Surrogate-model predictions

## film of Y(0001) on WSi-terminated W5Si3(110) (W5Si3 type)
ML-r2SCAN+rVV10 results
remark: this method has passed no lab check, and failed one on pairs that react
work of separation: 3.6 J/m²

## film of Lu(10-10) on CuInO2(11-20)
ML-r2SCAN+rVV10 results
remark: this method failed a lab check: work of separation
work of separation: 3.6 J/m²

## film of FeCo(110) on Ag2O(110)
ML-r2SCAN+rVV10 results
remark: this method failed a lab check: work of separation
work of separation: 2.6 J/m²

## TiN(001) on Zr-ended Zr2SnC(0001) (211 MAX structure)
ML-r2SCAN+rVV10 results
remark: this method has passed no lab check, and failed one on pairs that react
work of separation: 3.1 J/m²

## film of GdScO3(100) on AlGaAs2(100) [zincblende (110)]
ML-r2SCAN+rVV10 results
work of separation: 2 J/m²

## Hf(0001) on NiSi2(110) (fluorite structure)
ML-r2SCAN+rVV10 results
remark: this method has passed no lab check, and failed one on pairs that react
work of separation: 4 J/m²

## film of Zr3Te(100) on LiCl(100)
ML-r2SCAN+rVV10 results
remark: this method failed a lab check: work of separation
work of separation: 0.5 J/m²

## film of BeTe(110) on Rb2Se(110)
ML-r2SCAN+rVV10 results
work of separation: 0.6 J/m²

## film of Sr(10-10) on Pd(100)
ML-r2SCAN+rVV10 results
work of separation: 3 J/m²

## P63/mmc Ti2AlN(0001) on I-42d CuGaS2(101)
ML-r2SCAN+rVV10 results
remark: this method failed a lab check: work of separation
work of separation: 3.3 J/m²

## Rh(111) on Si-ended V3Si(111) (A15 structure)
ML-r2SCAN+rVV10 results
remark: this method has passed no lab check, and failed one on pairs that react
work of separation: 5.1 J/m²

## film of AlNbO4(20-1) on TiO2(100) [P4_2/mnm]
ML-r2SCAN+rVV10 results
work of separation: 0.7 J/m²